ML-r2SCAN gives I dissolved in Ni at 650 K a free energy of segregation to grain boundaries of -1.3 eV. ML-r2SCAN predicts that Ba in Ti at 650 K has a free energy of segregation to grain boundaries of -0.6 eV.